These calculated values have been blurred a little, so none is exact.

Turning to In0.5Al0.5As on InP(001) with Cl incorporated interstitially at the interface (sheet concentration of 1.43×10¹⁴ atoms/cm²) (remark: a nearly equal site gives another shift), the approximate hybrid DFT (HSE06) interfacial segregation energy relative to bulk In0.5Al0.5As amounts to 0.07 eV.
The dopant segregation energy (interface minus Si bulk) for substitutional In on Ge or Si sites at the Si0.5Ge0.5/Si(110) interface (sheet concentration of 1.19×10¹⁴ atoms/cm²) (remark: the alloy is an ordered stand-in), according to approximate DFT (r2SCAN), is -0.23 eV.
The approximate DFT (r2SCAN) functional places the interfacial segregation energy relative to bulk InP for Fe in place of Ga or In at the interface of In0.5Ga0.5As on InP(001) (1.43×10¹⁴ per cm²) at about -0.06 eV.
The interfacial segregation energy relative to bulk In0.5Ga0.5As obtained with approximate DFT (r2SCAN) for B replacing Al, Ga or In at the interface of In0.5Al0.5As grown on (001) In0.5Ga0.5As (sheet concentration of 0.72×10¹⁴ atoms/cm²) is about 0.0 eV.
